# Estimates from a network trained on simulations

tetragonal As2 Cu1 U1 (P4/nmm) by ML-r2SCAN meta-GGA -> product of bulk resistivity and mean free path (ρ_0λ) along the optimal axis 16.0 ×10⁻¹⁶ Ω m²
Fe4In4Hg5 (I4/m) by ML-r2SCAN meta-GGA -> product of bulk resistivity and mean free path (ρ_0λ) along the optimal axis 16.8 ×10⁻¹⁶ Ω m²
trigonal Al6 Cu2 Fe2 Li5 Pd5 (P3m1) by ML-r2SCAN meta-GGA -> product of bulk resistivity and mean free path (ρ_0λ) along the optimal axis 16.0 ×10⁻¹⁶ Ω m²
BaCu2Al (P63/mmc) by ML-r2SCAN meta-GGA -> product of bulk resistivity and mean free path (ρ_0λ) along the optimal axis 11.0 ×10⁻¹⁶ Ω m²
Zn2Ag3Au4 (C2/m) by ML-r2SCAN meta-GGA -> product of bulk resistivity and mean free path (ρ_0λ) along the optimal axis 9.5 ×10⁻¹⁶ Ω m²
orthorhombic Pd2 Si1 Sr2 (Fdd2) by ML-r2SCAN meta-GGA -> product of bulk resistivity and mean free path (ρ_0λ) along the optimal axis 120 ×10⁻¹⁶ Ω m²
rhombohedral Au2 In2 Ni3 (R-3m) by ML-r2SCAN meta-GGA -> product of bulk resistivity and mean free path (ρ_0λ) along the optimal axis 8.8 ×10⁻¹⁶ Ω m²
Mg2AgIn (Cmcm) by ML-r2SCAN meta-GGA -> product of bulk resistivity and mean free path (ρ_0λ) along the optimal axis 12.8 ×10⁻¹⁶ Ω m²
tetragonal In1 Rh4 Y1 Zn2 (P4/mmm) by ML-r2SCAN meta-GGA -> product of bulk resistivity and mean free path (ρ_0λ) along the optimal axis 15.1 ×10⁻¹⁶ Ω m²
Zr2U2RuPtRh4 (Immm) by ML-r2SCAN meta-GGA -> product of bulk resistivity and mean free path (ρ_0λ) along the optimal axis 16.3 ×10⁻¹⁶ Ω m²
orthorhombic F2 Mg8 S3 Se1 (Cmcm) by ML-r2SCAN meta-GGA -> product of bulk resistivity and mean free path (ρ_0λ) along the optimal axis 25.8 ×10⁻¹⁶ Ω m²
MnCo2B4 (Immm) by ML-r2SCAN meta-GGA -> product of bulk resistivity and mean free path (ρ_0λ) along the optimal axis 14.2 ×10⁻¹⁶ Ω m²
monoclinic C3 Co4 Sn3 Ta2 (C2/c) by ML-r2SCAN meta-GGA -> product of bulk resistivity and mean free path (ρ_0λ) along the optimal axis 21.1 ×10⁻¹⁶ Ω m²
orthorhombic Ir3 Mn5 (Cmmm) by ML-r2SCAN meta-GGA -> product of bulk resistivity and mean free path (ρ_0λ) along the optimal axis 14.9 ×10⁻¹⁶ Ω m²
monoclinic Rh2 Sc7 Zn2 (C2/m) by ML-r2SCAN meta-GGA -> product of bulk resistivity and mean free path (ρ_0λ) along the optimal axis 21.7 ×10⁻¹⁶ Ω m²
ScAg2Sn (Pmmn) by ML-r2SCAN meta-GGA -> product of bulk resistivity and mean free path (ρ_0λ) along the optimal axis 16.2 ×10⁻¹⁶ Ω m²
tetragonal Pd1 Pt3 Si4 Sr2 (P-4m2) by ML-r2SCAN meta-GGA -> product of bulk resistivity and mean free path (ρ_0λ) along the optimal axis 10.5 ×10⁻¹⁶ Ω m²
tetragonal Au4 Bi1 Sc2 Zn3 (P-4m2) by ML-r2SCAN meta-GGA -> product of bulk resistivity and mean free path (ρ_0λ) along the optimal axis 12.6 ×10⁻¹⁶ Ω m²
hexagonal Au4 Fe15 Sc5 Ti6 (P-62m) by ML-r2SCAN meta-GGA -> product of bulk resistivity and mean free path (ρ_0λ) along the optimal axis 15.8 ×10⁻¹⁶ Ω m²
orthorhombic Al1 Ir1 Pt1 Sc1 (Immm) by ML-r2SCAN meta-GGA -> product of bulk resistivity and mean free path (ρ_0λ) along the optimal axis 5.98 ×10⁻¹⁶ Ω m²
monoclinic Al8 In3 Sr20 Zn1 (P2/m) by ML-r2SCAN meta-GGA -> product of bulk resistivity and mean free path (ρ_0λ) along the optimal axis 78 ×10⁻¹⁶ Ω m²
LaSb2TaO8 (Cmmm) by ML-r2SCAN meta-GGA -> product of bulk resistivity and mean free path (ρ_0λ) along the optimal axis 23.9 ×10⁻¹⁶ Ω m²
tetragonal Si2 Y1 Zn6 (P4/mmm) by ML-r2SCAN meta-GGA -> product of bulk resistivity and mean free path (ρ_0λ) along the optimal axis 14.2 ×10⁻¹⁶ Ω m²
Th4S5Se (C2/m) by ML-r2SCAN+rVV10 -> product of bulk resistivity and mean free path (ρ_0λ) along the optimal axis 18.2 ×10⁻¹⁶ Ω m²
orthorhombic Co2 Dy1 Nd1 Sr2 (Pnnm) by ML-r2SCAN meta-GGA -> product of bulk resistivity and mean free path (ρ_0λ) along the optimal axis 43.7 ×10⁻¹⁶ Ω m²
trigonal Ga1 Sc6 Sn2 (P-3m1) by ML-r2SCAN meta-GGA -> product of bulk resistivity and mean free path (ρ_0λ) along the optimal axis 24.9 ×10⁻¹⁶ Ω m²
orthorhombic Ba4 Ir4 La3 (Immm) by ML-r2SCAN meta-GGA -> product of bulk resistivity and mean free path (ρ_0λ) along the optimal axis 26.2 ×10⁻¹⁶ Ω m²
monoclinic La3 Ni1 Zn1 (C2/m) by ML-r2SCAN meta-GGA -> product of bulk resistivity and mean free path (ρ_0λ) along the optimal axis 21.2 ×10⁻¹⁶ Ω m²
rhombohedral Ge1 Ir6 Ni5 (R-3) by ML-r2SCAN meta-GGA -> product of bulk resistivity and mean free path (ρ_0λ) along the optimal axis 12.0 ×10⁻¹⁶ Ω m²
monoclinic In3 La8 (C2/m) by ML-r2SCAN meta-GGA -> product of bulk resistivity and mean free path (ρ_0λ) along the optimal axis 23.7 ×10⁻¹⁶ Ω m²
tetragonal La1 Mg1 Sc2 Sn3 Zn1 (P4/nmm) by ML-r2SCAN meta-GGA -> product of bulk resistivity and mean free path (ρ_0λ) along the optimal axis 23.2 ×10⁻¹⁶ Ω m²
Y2Mo3Ni (P63/mmc) by ML-r2SCAN meta-GGA -> product of bulk resistivity and mean free path (ρ_0λ) along the optimal axis 11.4 ×10⁻¹⁶ Ω m²